1. CuNa₃Sc₃Se₆TbTe₂ (#12): ML-r2SCAN+rVV10 (remark: 4f levels left out) estimated band gap 0.83 eV
2. a-Zr-Ta-O (cation ratio Zr:Ta = 75:25): ML-r²SCAN (remark: a learned potential made the glass) static dielectric constant 23.0
3. lithium yttrium silicide (LiYSi) (#129), (110) slab: ML-r²SCAN work function 3.04 eV
4. NiPt₄Au intermetallic (#12), (001) slab: ML-RPBE adsorption energy of H by RPBE 0.11 eV
5. orthorhombic Si₂N₂O(100)/rhombohedral KDyS₂(0001) heterointerface: ML-r2SCAN+rVV10 with HSE06 band edges (remark: 4f levels left out) valence offset (film less substrate) -4.01 eV
6. Sr₂Mg₂Au intermetallic (#15), Au_Sr + Sr_Au antisite pair, charge: 0: ML-r²SCAN energy to exchange two nearby atoms 2.03 eV
7. thulium titanium oxide (Tm₂Ti₂O₇) (#12): ML-HSE06 electronic permittivity 3.66
8. Ca₄Dy₃I₉O₃₇Sc₄ (#4): ML-PBEsol+U electronic permittivity 4.26